compound	symmetry	theory	high-frequency dielectric constant
silver aluminum sulfide (AgAlS2)	Cc, #9	ML-r2SCAN and r2SCAN+rVV10	5.3
Ba3 Ca2 F16 Sr2 Zn1	Cm, #8	ML-DFT (r2SCAN)	2.3
In2 Li2 Pu1 S7 Y1	P-1, #2	ML-r2SCAN and r2SCAN+rVV10	6.0
strontium calcium indium oxide (SrCaIn4O8)	R3m, #160	ML-hybrid DFT (HSE06)	3.6
Ca3GdRhO6	R-3c	ML-hybrid DFT (HSE06)	4.2
lithium beryllium phosphide (LiBeP)	P4/nmm, #129	ML-DFT (r2SCAN)	7.5
cadmium indium titanium oxide (CdIn2TiO6)	R3, #146	ML-DFT (r2SCAN)	4.8
Sc3AsO7	Cmcm	ML-hybrid DFT (HSE06)	4.2